Approximate values from a learned model for materials that may not exist:

ML-r2SCAN gives Mg₃RhAl₃Ti₂ (P6̄2m) a plasma frequency of 2.77 eV.
ML-r2SCAN with HSE06 band edges gives an Au-on-Ca substitution (AuCa) in SrCaHf₂Ta₄O₁₂ (P1̄) (growth conditions giving the lowest defect formation energy) (remark: further charges may be stable) a formation energy with Fermi level in mid gap of 1.71 eV.